compound; space group; functional; ε_ion
LiMoSbO6; Pna21, #33; ML-r2SCAN meta-GGA; 15.7
kuksite (Pb3Zn3(TeO6)(PO4)2); -; ML-r2SCAN meta-GGA; 17.4
Bi4Te3Se3; R3m, #160; ML-r²SCAN and r²SCAN+rVV10; 42.2
LiScNiSi; F-43m, #216; ML-r2SCAN meta-GGA; 8.9
Cs(TeO3)F; P21/c; ML-r²SCAN and r²SCAN+rVV10; 3.85
Ba2Bi2O5; P21/c, #14; ML-r2SCAN meta-GGA; 30.2
RbCo2Ga2(AlO3)3; P2/c, #13; ML-r2SCAN meta-GGA; 6.0
RaAgAuGeS4; I4mm; ML-r²SCAN and r²SCAN+rVV10; 5.4
SrBa3Cu2O6; Cm; ML-r²SCAN and HSE06; 10.3
Mg11(TiN2)2N6; P42/mnm, #136; ML-r2SCAN meta-GGA; 8.1
SbBi3Te6; P21/m, #11; ML-r²SCAN and r²SCAN+rVV10; 40.9
discandium trisulfide (Sc2S3); Cmmm, #65; ML-r2SCAN meta-GGA; 12.8